ZnSb4(NH3)6S7 (space group No. 2) by ML-r2SCAN and r2SCAN+rVV10 => ionic dielectric constant 9.6